Within ML-r2SCAN meta-GGA, SmZnAsO [R$\bar{3}$m] is found to have a high-frequency dielectric constant ε$_∞$ of 9.
Within ML-HSE06 hybrid DFT, Cu$_3$Pd(P$_2$O$_7$)$_2$ [P$\bar{1}$] is found to have a predicted bandgap of 3.3 eV.
The Va$_{\mathrm{Cd}}$ defect in CdBS$_2$ [I$\bar{4}$2d] (in the growth regime where the defect forms most readily) was studied in ML-r2SCAN with HSE06 band edges (remark: further charges may be stable), where its formation energy with the Fermi level at midgap equals -0.1 eV.
the As(0001)/ML WS$_2$ junction was studied in ML-r2SCAN+rVV10, where its work of separation without relaxation equals 0.3 J/m2.
The (310) surface of Zr2MnGe [P42/n] was studied in ML-r2SCAN meta-GGA, where its surface energy σ equals 1.8 J/m2.
Within ML-r2SCAN meta-GGA, strontium iron copper antimonide (SrFeCuSb$_2$) [P3m1] is found to have a bulk modulus B of 54 GPa.
PrPt$_2$(110) [Fd$\bar{3}$m] with a ZrAl$_3$(001) [I4/mmm] overlayer was studied in ML-r2SCAN+rVV10 (remark: this method failed a lab check), where its work of separation equals 3.6 J/m2.
Within ML-r2SCAN+rVV10, amorphous Si56Nb44 oxynitride with 48% N (remark: a learned potential made the glass) is found to have an E$_{form}$ of -2.0 eV/atom.
Cs$_4$ON$_{10}$ [C2] was studied in ML-HSE06 hybrid DFT, where its high-frequency dielectric constant ε$_∞$ equals 2.5.
The (112) surface of MnMoN2 [Cmcm] was studied in ML-r2SCAN+rVV10, where its work function φ equals 4.2 eV.
the InAsP (P fraction 0.375)/InGaP (In fraction 0.4375) interface, pseudomorphic on GaAs(001) was studied in ML-HSE06+SOC (remark: this method failed a lab check), where its CBM of In$_{0.4375}$Ga$_{0.5625}$P relative to InAs$_{0.625}$P$_{0.375}$ equals 0.6 eV.
HfGe$_2$(010) [Cmcm] on As$_2$Te$_3$(001) [C2/m] was studied in ML-r2SCAN+rVV10 with HSE06 band edges (remark: this method failed a lab check), where its electron barrier height equals 0.1 eV.